Surrogate-model predictions

{"compound": "Cu(111) grown on HfGe2(010)", "method": "surrogate r²SCAN+rVV10", "work of separation [J/m²]": 2.91}
{"compound": "TiB2(0001) grown on VH2(111)", "method": "surrogate r²SCAN+rVV10", "work of separation [J/m²]": 4.84}
{"compound": "PdCoO2(0001) grown on As2O5(101)", "method": "surrogate r²SCAN+rVV10", "remark": "this method failed a lab check: work of separation", "work of separation [J/m²]": 2.45}
{"compound": "AuSn(0001) grown on PdHg(101)", "method": "surrogate r²SCAN+rVV10", "work of separation [J/m²]": 1.83}
{"compound": "Pt3Te4(0001) grown on IrO2(101)", "method": "surrogate r²SCAN+rVV10", "work of separation [J/m²]": 0.84}
{"compound": "In(101) grown on RbPrSe2(0001)", "method": "surrogate r²SCAN+rVV10", "remark": "this method failed a lab check: work of separation", "work of separation [J/m²]": 0.33}
{"compound": "WP2(010) grown on rhombohedral Ga2O3(10-11)", "method": "surrogate r²SCAN+rVV10", "remark": "this method failed a lab check: work of separation", "work of separation [J/m²]": 1.45}
{"compound": "P-6m2 NbN(10-12) on I41/amd Mo2N(100)", "method": "surrogate r²SCAN+rVV10", "work of separation [J/m²]": 4.05}
{"compound": "V8N(100) grown on Zr5Al3C(10-10)", "method": "surrogate r²SCAN+rVV10", "work of separation [J/m²]": 4.2}
{"compound": "Ta2Se(001) grown on In(001)", "method": "surrogate r²SCAN+rVV10", "work of separation [J/m²]": 0.56}
{"compound": "HfRu(100) grown on PtCoO2(0001)", "method": "surrogate r²SCAN+rVV10", "work of separation [J/m²]": 7.06}
{"compound": "SrAl4O7(100) grown on TiO2(101) (P4_2/mnm)", "method": "surrogate r²SCAN+rVV10", "work of separation [J/m²]": 1.09}
{"compound": "Pd4S(001) grown on Rb2PbCl6(111)", "method": "surrogate r²SCAN+rVV10", "remark": "this method failed a lab check: work of separation", "work of separation [J/m²]": 1.44}
{"compound": "NiAl(110)/TiAl-terminated Ti3AlC(001) stack", "method": "surrogate r²SCAN+rVV10", "remark": "this method has passed no lab check, and failed one on pairs that react", "work of separation [J/m²]": 3.03}
{"compound": "Ir(100) grown on TaP(001)", "method": "surrogate r²SCAN+rVV10", "work of separation [J/m²]": 6.27}
{"compound": "F-43m NiMnSb(100) on Pm-3m ThRh3(110)", "method": "surrogate r²SCAN+rVV10", "work of separation [J/m²]": 4.13}